Rough figures, taken from calculations and perturbed at random

approximate r2SCAN predicts that vacancy-mediated Pd diffusion in CoSi2 (Fm-3m) (fluorite-type, on Co's site, paired with a vacancy of Co) has a hopping barrier for long-range diffusion (in all three dimensions) of 2.61 eV. approximate HSE06 predicts that the nearest-neighbour pair of Lu occupying one Hf site and a single Mg atom replacing Hf in monoclinic HfO2 (remark: the host may rearrange around Lu_Hf–Mg_Hf(0)) has a neutral-state association energy of 1.03 eV. approximate HSE06 gives F on O's site next to N on O's site in quartz-type GeO2 (remark: F_O–N_O(0) has rearranged away from the named sites; at or just beyond a band edge in HSE06) a transition level above valence band (0/-2) of 6.02 eV. approximate HSE06 gives C substituting for Si with C substituting for O as its nearest neighbour in alpha-quartz SiO2 (P3221) a binding energy (positive if they attract) (Fermi level at mid-gap) of 2.6 eV. approximate HSE06 gives P in interstitial configuration in the -1 charge state in Si3N4 (β-phase) a migration energy (along [0 0 1]) of 0.82 eV. approximate HSE06 predicts that the +1 state of S(Si) diffusing via V(Si) in SiC (3C, unpaired electrons: 1) has a migration barrier (in all three dimensions) of 6.22 eV. approximate HSE06 predicts that interstitially diffusing Sb with charge -1 in ZrO2 (P21/c) (monoclinic) has a long-range migration barrier (within the (1 0 0) plane) of 1.93 eV. approximate HSE06 gives the As_Si-Pt_Si pair in silicon a binding energy evaluated at the conduction band's bottom of 0.7 eV. approximate r2SCAN predicts that Cl_int^-1 in zinc-blende ZnTe has a kinetic barrier to long-range diffusion (in all three dimensions) of 1.31 eV. approximate r2SCAN predicts that K interstitial in charge state +1 in GaAs (F-43m) (zinc-blende) has a migration enthalpy (in all three dimensions) of 1.12 eV. approximate HSE06 predicts that As(i), q = +3 in rock-salt MgO has a migration barrier (in all three dimensions) of 2.13 eV. approximate HSE06 gives a complex of substitutional lithium on the gallium sublattice and sulfur in place of one nitrogen atom in wurtzite GaN a pair binding energy at total charge +1 of 0.98 eV. approximate HSE06 gives Mg on Ga's site next to N on O's site in β-Ga2O3 (C2/m) a binding energy (attraction positive) for Mg_Ga(-1) + N_O(+4) → Mg_Ga–N_O(+3) of 1.91 eV. approximate HSE06 gives interstitial Au atoms, q = -1 in cubic BN a migration barrier (in all three dimensions) of 6.01 eV. approximate HSE06 gives Si on Al's site next to interstitial O in α-Al2O3 a thermodynamic +2/+1 level above the valence band of 0.57 eV. approximate r2SCAN predicts that Re_Ta–V_Ta pair in bcc Ta has a diffusion barrier (in all three dimensions) of 2.18 eV.